Approximate values: calculated results with some random noise added.

When a calcium divacancy in fluorite calcium fluoride (remark: the host may rearrange around v_Ca–v_Ca(0); the host may rearrange around v_Ca(0)) is treated with approximate DFT-HSE06, the pairing energy for neutral pair from neutral constituents (energy released on pairing) is about 1.0 eV.
The value we adopt for the approximate DFT-r2SCAN E(Si site, 6th atomic layer of Si0.75Ge0.25) − E(main interface site) of Be in place of Ge or Si at the interface of Si on Si0.75Ge0.25(001) (1.66×10¹⁴ per cm²) (remark: the alloy is an ordered stand-in) is 0.0 eV.
Estimated E_m in the (0 1 0) plane (upper bound) for interstitial helium (He_i) diffusion in polar orthorhombic hafnium oxide (No. 29, q=0) (approximate DFT-r2SCAN): 1.52 eV.
According to approximate r2SCAN with HSE06 band edges, the electron Schottky barrier for NbSn2 on 6H-SiC(0001) (remark: this method failed its lab check) equals 0.31 eV.
If you need the ΔE_seg (Al0.25Ga0.75N bulk → interface) for B in place of Al or Ga at the interface of Al0.25Ga0.75N on GaN(0001) (2.85×10¹⁴ per cm²), approximate DFT-HSE06 gives about 0.08 eV.
